Estimates, from a fitted model

Columns: ML-estimated cell parameter c [ångströms]; ML-estimated indentation hardness [GPa]; ML-estimated atomic volume [Å³]; ML-estimated compression modulus [GPa]; ML-estimated Debye temperature Θ_D [kelvin]
CrHfSi (space group P6_3/mmc, #194), 6.4 10.4 15.3 150 410
RhCd (space group P-6m2, #187), 3.67 2.23 16.3 150 280
SnRb5Sb3 (space group P6_3/mcm, #193), 12.5 1.12 42 16 130
Na2EuSn2Se6 (space group I4/mcm), 13.4 1.48 29 24 160
K2C2Pb2O7 (space group P-3, #147), 6.8 1.71 16.0 36 240
Gd3Si4Ni29B10 (space group P4/nmm, #129), 6.6 9.2 10.9 190 420
InAgSnSe4 (space group I-4), 11.5 1.73 27 29 170
Ti0.2556Sc0.5964Nb0.232Al0.916 (space group P4/mmm, #123), 9.0 4.09 18.3 90 490
Sn3CoCe (space group I4mm, #107), 10.0 2.83 23 77 240
Ba3InPO7 (space group I4mm), 11.6 5.7 16.1 90 330
Y4Ge2S3O7 (space group I4_1/amd, #141), 9.8 6.2 15.1 110 420
Ni3PrB9O18 (space group P6_3/m, #176), 8.2 13.0 8.8 160 730
MgSi6H2N4 (space group R-3), 11.1 9.7 13.6 90 630
Mo2Rb3O6F3 (space group P6_3/mmc, #194), 11.9 1.69 17.4 24 210
ordered Mg0.5Zn0.5S (space group I-42d, #122), 10.1 2.22 21 68 350
TlPr2 (space group P6_3/mmc, #194), 8.1 1.33 30 46 170
Sr9Cl2O8F16 (space group R-3, #148), 10.6 1.98 15.3 56 300
Tb2Ni1.78Bi0.06In0.94 (space group P4/mbm, #127), 3.68 4.47 21 80 250
Pt0.25Cu0.75O (space group P4_2/mmc, #131), 6.8 4.80 11.1 150 310
LuCr2Ge2 (space group I4/mmm, #139), 10.7 4.68 16.9 100 320
YbRh1.48Ni0.52Si2 (space group I4/mmm), 9.9 8.1 15.4 170 330
Ni5AlLa (space group P6_3/mmc, #194), 7.9 6.4 14.5 130 380
CaKSiO3F (space group P-62m, #189), 5.6 4.81 14.7 71 480
Ba2Cd2NiSe2S2 (space group I4/mmm, #139), 18.0 2.37 25 49 220